Machine-learning estimates, not calculations

Q: What does ML-HSE06 give for the Mg_Si-Zn_Si pair in diamond cubic Si (Fd-3m)?
A: The binding energy evaluated at the conduction band's bottom is 0.27 eV.

Task: estimate the ML-predicted HSE06 result for Ga substituting for C paired with interstitial Co in diamond.
Answer: neutral-state association energy 4.58 eV

Task: estimate the ML-predicted HSE06 result for P at a N site beside Fe at a Si site in β-Si3N4.
Answer: fixed-charge binding energy (q = +1) 2.16 eV

Q: What does ML-predicted HSE06 give for the H interstitial directly beside Ge occupying one Hf site in HfZrO4 (Pc) (an ordered alloy)?
A: The binding energy (attraction positive) for Ge_Hf(0) + H_i(+1) → Ge_Hf–H_i(+1) is 0.43 eV.

Task: estimate the surrogate HSE06 result for Ta substituting for Mo next to Ti at a Mo site in bulk 2H-MoS2.
Answer: binding energy associated with Ta_Mo(-1) + Ti_Mo(-2) → Ta_Mo–Ti_Mo(-3) -1.01 eV

Q: What does ML-HSE06 give for the 1NN complex of an empty Zn lattice site with the B-on-Zn substitution in InGaZnO4 (P2/m) (an ordered alloy)?
A: The energy gain upon B_Zn(+1) + v_Zn(-2) → B_Zn–v_Zn(-1) is 1.14 eV.

Task: estimate the estimated HSE06 result for the Cr_C-H_i pair in 3C-SiC.
Answer: binding energy of the complex formed via Cr_C(+2) + H_i(+1) → Cr_C–H_i(+3) -0.3 eV

Task: estimate the estimated HSE06 result for the nearest-neighbour pair of one Na atom in place of a host Al atom and the Al vacancy in wurtzite AlN.
Answer: complex binding energy, Na_Al(-1) + v_Al(0) → Na_Al–v_Al(-1) 1.26 eV

Q: What does estimated HSE06 give for the 1NN complex of the Ti-on-Cu substitution with the H_i defect in cuprite Cu2O?
A: The Fermi-level-dependent binding energy at mid-gap is 0.54 eV.

Q: What does ML-predicted HSE06 give for the S-on-N substitution paired with a single Be interstitial at nearest-neighbour distance in hexagonal GaN?
A: The binding energy (positive if they attract) (between neutral defects) is -0.38 eV.

Task: estimate the ML-HSE06 result for the Sn-on-Al substitution immediately neighbouring La at a site normally held by Al in α-Al2O3.
Answer: binding energy (positive if they attract) (between neutral defects) 0.18 eV

Q: What does surrogate HSE06 give for the nearest-neighbour configuration of one N atom in place of a host O atom and one Ta atom in place of a host Zr atom in ZrSiO4 (I41/amd)?
A: The binding energy (positive if they attract) (N_O(+5) + Ta_Zr(+1) → N_O–Ta_Zr(+6)) is -1.71 eV.

Q: What does ML-estimated HSE06 give for the Fe_Sr-Ge_Ti pair in tetragonal SrTiO3 (I4/mcm)?
A: The binding energy (positive if they attract) (between neutral defects) is -0.07 eV.

Q: What does ML-HSE06 give for a Be_Si substitution next to an extra, interstitial hydrogen atom in α-quartz SiO2?
A: The binding energy of the neutral pair is 6.05 eV.

Q: What does ML-estimated HSE06 give for the B_Hf-Ca_Hf pair in monoclinic HfO2?
A: The complex binding energy, B_Hf(-1) + Ca_Hf(0) → B_Hf–Ca_Hf(-1) is 1.63 eV.

Task: estimate the estimated HSE06 result for substitutional Ta on the Sn sublattice beside a La atom occupying a Sn site in α-SnO.
Answer: binding energy of the complex formed via La_Sn(+1) + Ta_Sn(+1) → La_Sn–Ta_Sn(+2) -0.09 eV

Q: What does ML-estimated HSE06 give for the Cl_i defect next to interstitial O in wurtzite BeO?
A: The binding energy (positive if they attract) (Cl_i(+1) + O_i(0) → Cl_i–O_i(+1)) is 1.03 eV.

Q: What does ML-estimated HSE06 give for a vacancy on the S sublattice and B at a site normally held by Zn on neighbouring sites in zinc-blende ZnS?
A: The binding energy (positive if they attract) (B_Zn(+1) + v_S(-1) → B_Zn–v_S(0)) is 1.03 eV.

Q: What does surrogate HSE06 give for the first-neighbour pair formed by one Al atom in place of a host Ge atom and the Cl-on-Ge substitution in diamond-cubic Ge (Fd-3m)?
A: The binding energy (positive if they attract) (Al_Ge(-1) + Cl_Ge(+2) → Al_Ge–Cl_Ge(+1)) is 1.35 eV.

Q: What does ML-predicted HSE06 give for the Nb_In-H_i complex in zinc-blende InP (F-43m)?
A: The binding energy at E_F = mid-gap is 0.26 eV.

Task: estimate the surrogate HSE06 result for a nearest-neighbor pair of substitutional Ti on the In sublattice and a Li_In substitution in bixbyite In2O3.
Answer: complex binding energy, Li_In(-1) + Ti_In(+1) → Li_In–Ti_In(0) 0.69 eV

Q: What does estimated HSE06 give for a hydrogen atom at an interstitial site beside iron substituting for yttrium in C-type Y2O3?
A: The charge-conserving binding energy for Fe_Y(-1) + H_i(+1) → Fe_Y–H_i(0) is 0.93 eV.

Task: estimate the surrogate HSE06 result for a complex of Se at an As site and the Al vacancy in zinc-blende AlAs (F-43m).
Answer: binding energy at E_F = the valence band's top 0.45 eV

Q: What does ML-HSE06 give for an extra Fe atom between lattice sites and a vacancy on the As sublattice on neighbouring sites in ZB GaAs?
A: The binding energy, neutral complex from neutral partners is 1.6 eV.